# Values estimated by a neural network for possibly hypothetical materials (not first-principles results)

With ML-r2SCAN, we obtain for Ti3GaNi12 in C2/m a reflectance R(λ$_{dip}$) of 60.3 %.
Calculations on LaVCu in Pmmn with ML-r2SCAN yield an interband ε$_2$ at 0.5 eV of 68.
With ML-r2SCAN, we obtain for Ca$_3$YSn$_3$Ru$_5$Rh$_3$ in Amm2 a spin-orbit-corrected cohesive energy E$_{coh}$ of 4.74 eV per atom.
Calculations on olivine-type calcium thiosilicate with ML-r2SCAN and r2SCAN+rVV10 yield a highest polar LO phonon frequency of 576 cm^-1.